Approximate values: calculated results with some random noise added.

For interfacial Cd occupying Al or Ga lattice sites in the AlN/GaN(0001) heterostructure (2.85×10¹⁴ per cm²), we find the approximate DFT-HSE06 impurity energy on the Ga sublattice in the first atomic plane of GaN, referenced to the principal interfacial site to be -0.04 eV.
Within the approximate DFT-r2SCAN approximation, the free energy of grain boundary segregation for B-doped Pd at 450 K takes the value about -0.3 eV.
Estimated maximum saddle-point energy of jumps in which the solute moves for migration of the In_{Ag}–V_{Ag} pair in cubic Ag (#225, fcc) (approximate DFT-r2SCAN): 0.6 eV.
For a system consisting of the Zn_{Si}-C_{i} complex in diamond cubic Si (#227) (remark: Zn_Si–C_i(0) can rearrange into a lower defect; Zn_Si–C_i(0) has rearranged away from the named sites; the host may rearrange around Zn_Si–C_i(0); Zn_Si–C_i can rearrange into a lower defect), the approximate DFT-HSE06 association energy (neutral defects, positive means attraction) is 1.69 eV.
For I-doped W at 700 K, the segregation energy at the most favorable site at the approximate DFT-r2SCAN level of theory is about -3.18 eV.
According to approximate DFT-r2SCAN, the lowest calculated energy vs. the NN pair (charge -1, separation 4.35 Å) for N on O's site next to Si on Hf's site in HfSiO4 (I41/amd) equals about 0.7 eV.
Based on approximate DFT-HSE06, the metastable (0/-) CTL below the CBM for the F_{O}-La_{Al} complex in alpha-Al2O3 (#167) is estimated at 1.35 eV.
Result for the C_{O}-In_{Ga} complex in beta-Ga2O3 (#12), approximate DFT-HSE06 level, association energy (neutral defects, positive means attraction): about -0.82 eV.
For substitutional B on Ge site 5 in plane 1 of the Si0.5Ge0.5/amorphous Ti0.50(Si,Ge)0.50 interface (4 Ti and 2 Ge neighbors, wide sample 9), the change in electron Schottky barrier height at the approximate r2SCAN (VASP, relaxed) level of theory is 0.2 eV.
Approximate DFT-r2SCAN (0/-) CTL above the VBM for the V_{C}-V_{C} complex in 4H-SiC: 2.02 eV.
Evaluating the association energy ((Ba_{Hf}–Li_{i}) (q = -1) from Ba_{Hf} (q = -2) + Li_{i} (q = +1), positive means attraction) for the Ba_{Hf}-Li_{i} complex in monoclinic HfO2 (#14) with approximate DFT-r2SCAN gives about 0.77 eV.
The maximum saddle-point energy of jumps in which the solute moves obtained with approximate DFT-r2SCAN for migration of the Zn_{Ti}–V_{Ti} pair in cubic TiN (#225, rock-salt) is 1.35 eV.
The work of adhesion W_adh for rigid separation for monolayer gallium telluride supported on titanium nitride (110), according to approximate r2SCAN+rVV10, is 0.74 J/m^2.
[approximate DFT-r2SCAN] The association energy ((Ti_{Hf}–H_{i}) (q = -3) from Ti_{Hf} (q = -2) + H_{i} (q = -1), positive means attraction) for the Ti_{Hf}-H_{i} complex in monoclinic HfO2 is -0.20 eV.
